Output of a DFT surrogate for real and hypothetical materials (not calculations):

BaMg2P2(0001)/Sb2Te2Se(0001) junction
functional: ML-r²SCAN+rVV10
remark: this method failed a lab check
ideal work of separation: 0.42 J m-2

B-terminated Ta2B(001) (CuAl2 structure) with a Ni(001) overlayer
functional: ML-r²SCAN+rVV10
remark: this method failed a lab check
ideal work of separation: 5.20 J m-2

Sn3Ga3Cd3Na3Sb10 in C2221, orthorhombic
functional: ML-r²SCAN+rVV10
estimated energy band gap: 0.16 eV

monolayer arsenene on Pb(111)
functional: ML-r²SCAN+rVV10
work of separation without relaxation: 0.41 J m-2

IrO2(100)/AlP(111)A contact
functional: ML-r²SCAN+rVV10 with HSE06 band edges
remark: this method failed a lab check
n-type SBH: 1.29 eV

interface of HgxCd1−xTe (x = 0.375) with Zn0.1875Cd0.0625Mg0.75Te, strained to CdTe (110)
functional: ML-HSE06 + spin-orbit coupling
remark: this method failed a lab check
conduction band offset (Zn0.1875Cd0.0625Mg0.75Te relative to Hg0.375Cd0.625Te): 1.15 eV

ZrMnS6 in Pm, (10-3) surface
functional: ML-r²SCAN+rVV10
surface energy: 0.31 J m-2

Mg2Er–GaN(000-1) interface
functional: ML-r²SCAN with HSE06 band edges
remark: this method failed a lab check; 4f levels left out
n-type SBH: 0.34 eV

C12H10Ho2O16 in P-1, triclinic, (001) face, from the bulk band edges
functional: ML-r²SCAN+rVV10
remark: 4f levels left out
ionisation energy: 6.92 eV

BeZnBN in P-3m1, trigonal, (01-11) face
functional: ML-r²SCAN
surface energy: 1.03 J m-2

Ni3Mn3Si2 in R3m, rhombohedral, neutral manganese vacancy, Mn-rich
functional: ML-r²SCAN
ΔE_f: 0.11 eV

CaZr0.75Sn0.25O3/BiInO3 on SmScO3(001)
functional: an ML model of a dielectric-dependent hybrid + spin-orbit coupling
remark: this method failed a lab check
conduction band offset (BiInO3 relative to CaZr0.75Sn0.25O3): -1.53 eV

Sc6Te2Se in C2/m, (310) surface
functional: ML-r²SCAN+rVV10
work function: 3.39 eV

Bi2WSe6 in P-6m2, hexagonal
functional: ML-r²SCAN+rVV10
hole effective mass m_h*: 0.81 m_e

CaB4S7 in Pmn21, orthorhombic, carbon-on-sulfur substitution
functional: ML-HSE
remark: further charges may be stable
trap level E_t − E_v (-/0): 0.86 eV

SnGa2ZnO6 in R-3, rhombohedral
functional: ML-HSE
ε_inf: 3.77